Machine-learning estimates for materials that may not exist (not simulated directly).

compound & symmetry & theory & mean electron mass [m_e] \\
\hline
orthorhombic Na2PoTeO6 & No. 35 & ML-r²SCAN & 0.72 \\
monoclinic Tl2BaO4 & No. 11 & ML-r²SCAN & 0.32 \\
monoclinic K2Tl2SnSe2Br7 & No. 10 & ML-r2SCAN+rVV10 & 1.42 \\
SrIn2CrF8 & P21 & ML-r2SCAN+U+rVV10 & 0.96 \\
orthorhombic Cs2TiO(P2O7) & No. 62 & ML-r²SCAN & 9.8 \\
triclinic K2MnSnO6 & No. 1 & ML-r²SCAN & 8.6 \\
monoclinic Cs9Rb6Cu2Ni3O10 & No. 5 & ML-r²SCAN & 7.1 \\
monoclinic CeCu3NiP4O16 & No. 14 & ML-r2SCAN+U+rVV10 & 26.4 \\
monoclinic Mo2OS3 & No. 8 & ML-HSE06 with spin-orbit coupling where it matters, over all directions & 0.90 \\
hexagonal Ra3Te2O9 & No. 194 & ML-r²SCAN & 0.45 \\
NASICON-type NaTi2(AsO4)3 & - & ML-r²SCAN & 7.8 \\
tetragonal Ti2Cu2InSb & No. 122 & ML-r²SCAN & 0.86 \\